Al2O3 with a CdMo metal gate | ML-r²SCAN (remark: a learned potential made the glass) | work of separation with slabs frozen at the interface geometry: 0.6 J/m²